# A fitted model's guesses for known or invented materials (not simulated directly)

CoHf$_2$O$_5$ in #194; ML-HSE; optical permittivity ε$_{opt}$: 4.0
AcPS in Pnma, (001) surface, from the bulk band edges; ML-r²SCAN; ionization energy: 4.9 eV
SrZrO3/PbSnO3 on PbSnO3(001); an ML model of a dielectric-dependent hybrid + spin-orbit coupling (remark: this method failed a lab check); valence band discontinuity ΔE$_v$ (positive if higher in SrZrO$_3$): -1.1 eV
C$_5$H$_8$NO$_8$SiBa$_2$ in #2; ML-r2SCAN+rVV10; enthalpy of formation: -1.4 eV/atom
LaAg$_2$Au$_3$ in #191, (11$\bar{2}$0) surface; ML-r²SCAN; surface formation energy: 0.9 J/m²
Rb$_2$Sb$_3$ in #69; ML-r2SCAN+rVV10 (remark: without LO-TO splitting); ω$_{max}$(Γ): 193 cm⁻¹
In$_{0.25}$Ga$_{0.75}$As$_{0.5}$Sb$_{0.5}$/MgTe$_{0.75}$Se$_{0.25}$ (substrate: CdTe(001)); ML-HSE06 + spin-orbit coupling (remark: this method failed a lab check); conduction band discontinuity ΔE$_c$ (positive if higher in MgSe$_{0.25}$Te$_{0.75}$): 1.5 eV
LiYRuH6 in F-43m; ML-HSE; estimated energy band gap: 4.0 eV
amorphous B$_{29}$Ni$_{40}$Ti$_{11}$W$_{20}$ alloy; ML-r²SCAN (remark: a learned potential made the glass); mass density (ρ): 10.5 g/cm3
AcTaO$_4$ in #29, Ta_Ac + Ac_Ta antisite pair, charge: 0; ML-r²SCAN; energy cost of swapping two nearby atoms: 4.1 eV
amorphous Fe49Co39P9B3; ML-r²SCAN (remark: a learned potential made the glass); mass density (ρ): 7.8 g/cm3
P63/mmc Co(0001) on Fm-3m Li2O(111); ML-r2SCAN+rVV10 (remark: this method failed a lab check); work of separation W$_{sep}$: 0.6 J/m²